# Neural-network predictions for real and hypothetical materials

With ML-HSE06+SOC, we obtain for In0.625Al0.0625Ga0.3125P/Si grown on GaAs(001) (remark: this method failed a lab check) an E_v(In0.625Al0.0625Ga0.3125P) - E_v(Si) of -0.28 eV.
With ML-r²SCAN, we obtain for BaMgNiMoO6 (R-3) (remark: without LO-TO splitting) a highest optical phonon frequency at Γ of 806 cm⁻¹.
Calculations on ZrTiBr6 (R-3m) with ML-r2SCAN+U yield a heat of formation of -1.52 eV/atom.
With ML-r²SCAN, we obtain for the calcium cerium oxide Ca2CeO4 (Pbam, #55) a predicted electronic band gap of 2.50 eV.
With ML-r²SCAN, we obtain for a (11-20) slab of Zr11NbFe3Pt12W7 (P-31m, #162) an electron work function of 4.07 eV.
Calculations on a La0.8Ca0.2O1.4/4H-SiC gate stack with ML-r2SCAN with hybrid band edges (remark: a learned potential made the glass; this method failed a lab check) yield a conduction-band offset ΔE_c (barrier for electrons) of -0.13 eV.
With ML-r2SCAN+rVV10, we obtain for the NdCd (100) (Pm-3m)/AuSn (10-10) (P63/mmc) interface (remark: this method failed a lab check) a work of interfacial separation of 2.55 J/m².
With ML-r2SCAN+U, we obtain for the (010) surface of Sc7(AsO4)6 (P-1) (from the bulk band edges) an ionisation energy of 6.31 eV.